Output of a DFT surrogate for possibly hypothetical materials

[ML-HSE06] CrSbWO7(011) slab [P-1, #2], from the bulk band edges: ionization energy = 8.86 eV
[ML-HSE06] FeP4(001) slab [C2/c, #15], from the bulk band edges: ionization energy = 5.72 eV
[ML-r2SCAN] Ra2SrZr3O9(110) slab [Cmm2, #35], from the bulk band edges: ionization energy = 5.46 eV
[ML-r2SCAN+rVV10] Rb3CoP2(11-1) slab [C2/c, #15], from the bulk band edges: ionization energy = 1.93 eV
[ML-HSE06] CaMnP2O7(010) slab [P21/c, #14], from the bulk band edges: ionization energy = 6.98 eV
[ML-r2SCAN+U] Cs2Sr4Ta2Se5O5(011) slab [P21/c, #14], from the bulk band edges: ionization energy = 4.44 eV
[ML-r2SCAN] KUO2(SeO3)Cl [P21/c], (011) surface, from the bulk band edges: ionization energy = 7.44 eV
[ML-r2SCAN] Nb2MoO6 [P42/mnm], (100) surface, from the bulk band edges: ionization energy = 5.56 eV